Neural-network predictions for materials that may not exist (not calculations):

Compound & Symmetry & System & Method & Ionization energy [eV] \\
\hline
Sb2TeS2 & R-3m & (10-14) surface, from the bulk band edges & ML-r²SCAN+rVV10 & 5.0 \\
CuLa$_{3}$O$_{6}$ & P$\bar{1}$ & (110) slab, from the bulk band edges & ML-r²SCAN & 5.4 \\
PbPoO3 & Pna21 & (100) surface, from the bulk band edges & ML-r²SCAN & 5.5 \\
NbBi$_{2}$O$_{6}$ & P2$_{1}$2$_{1}$2$_{1}$ & (001) slab, from the bulk band edges & ML-r²SCAN & 6.2 \\
Zn$_{2}$CdMgSe$_{4}$ & I$\bar{4}$2m & (001) slab, from the bulk band edges & ML-HSE & 6.3 \\
MoNi$_{2}$O$_{4}$ & Pbca & (100) slab, from the bulk band edges & ML-r²SCAN+U & 5.4 \\
eulytite-type Ge$_{3}$Bi$_{4}$O$_{12}$ & - & (100) slab, from the bulk band edges & ML-HSE & 7.5 \\
beryllium arsenide & Ia$\bar{3}$ & (111) slab, from the bulk band edges & ML-r²SCAN & 4.6 \\
AlCa$_{2}$BaO$_{4}$F & I4/mcm & (100) slab, from the bulk band edges & ML-r²SCAN & 4.1 \\
CsHSeNO$_{6}$ & Ima2 & (110) slab, from the bulk band edges & ML-r²SCAN & 6.7 \\
strontium plumbate & C2/m & (20$\bar{1}$) slab, from the bulk band edges & ML-HSE & 6.5 \\
CuBiSrS$_{3}$ & P2$_{1}$/m & (10$\bar{1}$) slab, from the bulk band edges & ML-r²SCAN & 3.6 \\